Machine-learning estimates, not calculations

crystal & functional & remark & W_sep [J/m²] \\
\hline
cubic vanadium dihydride (110)/orthorhombic scandium monosilicide (010) stack & estimated r2SCAN+rVV10 & - & 3.1 \\
tetragonal lanthanum oxyfluoride (101)/cubic aluminum arsenide (111)A stack & estimated r2SCAN+rVV10 & - & 1.6 \\
orthorhombic copper germanium telluride (010)/orthorhombic dicalcium silicide (011) stack & estimated r2SCAN+rVV10 & this method failed a lab check: work of separation & 1.6 \\
film of niobium (110) on cuprous oxide (111) & estimated r2SCAN+rVV10 & this method failed a lab check: a work of adhesion's change between two substrates & 3.17 \\
cubic tantalum nitride (100)/orthorhombic thallium iodide (001) stack & estimated r2SCAN+rVV10 & this method failed a lab check: work of separation & 0.78 \\
zircon-type calcium chromate (110)/antiperovskite Na3OCl (100) stack & estimated r2SCAN+rVV10 & - & 0.82 \\
I4/mcm Co2B(101) on Pm-3m LaPb3(100) & estimated r2SCAN+rVV10 & - & 2.54 \\
fcc copper (111)/orthorhombic titanium digermanide (111) stack & estimated r2SCAN+rVV10 & - & 2.18 \\
I4/mcm Ta2Si(112) on I4/mcm CuAl2(110) & estimated r2SCAN+rVV10 & - & 4.27 \\
antifluorite magnesium silicide (110)/tetragonal palladium sulfide (101) stack & estimated r2SCAN+rVV10 & - & 1.85 \\
rhombohedral trinickel diselenide (10-11)/orthorhombic yttrium monosilicide (001) stack & estimated r2SCAN+rVV10 & - & 1.76 \\
rhombohedral RbDyS2 (10-11)/monoclinic Ba3P14 (010) stack & estimated r2SCAN+rVV10 & - & 0.55 \\
hexagonal LiPd (0001)/rhombohedral RbYS2 (0001) stack & estimated r2SCAN+rVV10 & this method failed a lab check: work of separation & 0.38 \\
Imma BaAg2(011) on P63/mmc TaS2(0001) & estimated r2SCAN+rVV10 & - & 1.54 \\
hexagonal niobium nitride (10-10)/cubic ruthenium disulfide (100) stack & estimated r2SCAN+rVV10 & this method failed a lab check: work of separation & 0.64 \\
Chevrel-phase Mo3Te4 (10-11)/cubic niobium carbide (100) stack & estimated r2SCAN+rVV10 & - & 0.86 \\
P63/mmc Er(0001) on I4/mmm Gd2BiO2(103) & estimated r2SCAN+rVV10 & - & 2.15 \\
tetragonal titanium trialuminide (101)/cubic iron rhodium (111) stack & estimated r2SCAN+rVV10 & - & 4.23 \\
monoclinic tantalum oxynitride (100)/rhombohedral gallium fluoride (01-12) stack & estimated r2SCAN+rVV10 & - & 1.72 \\
rutile ruthenium dioxide (110)/monoclinic indium tantalate (11-1) stack & estimated r2SCAN+rVV10 & this method failed a lab check: work of separation & 0.79 \\
P-3m1 CaCd2P2(0001) on R3m Sb2TeSe2(0001) & estimated r2SCAN+rVV10 & - & 0.56 \\
Fm-3m ZrO2(110) on P-1 HfZrO4(001) [baddeleyite (001)] & estimated r2SCAN+rVV10 & - & 2.01 \\
hexagonal niobium diboride (10-11)/cubic Ni3Ge (111) stack & estimated r2SCAN+rVV10 & - & 3.57 \\
Heusler Co2MnGe (100)/tetragonal yttrium disilicide (001) stack & estimated r2SCAN+rVV10 & - & 4.91 \\
hexagonal niobium diselenide (0001)/orthorhombic barium chloride (001) stack & estimated r2SCAN+rVV10 & this method failed a lab check: work of separation & 0.32 \\
orthorhombic copper germanide (001)/orthorhombic Y3Ge5 (010) stack & estimated r2SCAN+rVV10 & - & 1.93 \\
cubic zinc ferrite (111)/orthorhombic calcium orthostannate (010) stack & estimated r2SCAN+rVV10 & - & 1.95 \\
film of yttrium (0001) on lithium oxide (111) & estimated r2SCAN+rVV10 & this method failed a lab check: a work of adhesion's change between two substrates & 0.58 \\
hexagonal magnesium (0001)/bcc sodium (100) stack & estimated r2SCAN+rVV10 & - & 0.69 \\
Rh(111) on ThO2(110) (fluorite structure) & estimated r2SCAN+rVV10 & this method failed a lab check: a work of adhesion's change between two substrates & 1.38 \\
film of tantalum (110) on molybdenum monocarbide (10−11) & estimated r2SCAN+rVV10 & this method has passed no lab check, and failed one on pairs that react & 5.15 \\
cubic scandium monosulfide (100)/cubic copper(I) chloride (110) stack & estimated r2SCAN+rVV10 & this method failed a lab check: work of separation & 0.72 \\